Estimated by a model fitted to DFT

## monoclinic HfO2, P on Hf's site next to Se on O's site
ML-predicted HSE06 results
complex binding energy, P_Hf(+1) + Se_O(0) → P_Hf–Se_O(+1): 1.67 eV